Estimates for ideal, clean interfaces

## cubic VRh3(110)/monoclinic Cu6Sn5(001)
ML-estimated r2SCAN+rVV10 results
work of separation: 4.1 J/m²

## cubic Ni3Si(111)/tetragonal BaSe3(100)
ML-estimated r2SCAN+rVV10 results
remark: this method failed a lab check: work of separation
work of separation: 1.8 J/m²

## orthorhombic NiGe(001)/cubic YPtSb(100)
ML-estimated r2SCAN+rVV10 results
remark: this method failed a lab check: work of separation
work of separation: 2 J/m²

## tetragonal Ti2N(110)/rhombohedral Ba3Nb2O8(0001)
ML-estimated r2SCAN+rVV10 results
remark: this method failed a lab check: work of separation
work of separation: 1.2 J/m²

## trigonal HfS2(0001)/orthorhombic FeSe2(001)
ML-estimated r2SCAN+rVV10 results
work of separation: 0.3 J/m²

## orthorhombic Ir2Si(010)/orthorhombic ZrSi(010)
ML-estimated r2SCAN+rVV10 results
work of separation: 4.9 J/m²

## orthorhombic CaTiO3(001)/orthorhombic NdRhO3(100)
ML-estimated r2SCAN+rVV10 results
work of separation: 2.9 J/m²

## cubic Mg2Sn(110)/cubic ZnSe(110)
ML-estimated r2SCAN+rVV10 results
work of separation: 0.5 J/m²